Task: estimate the ML-r2SCAN+rVV10 result for the V(110)/single-layer BiOI junction.
Answer: ideal work of separation (unrelaxed) 1.01 J/m²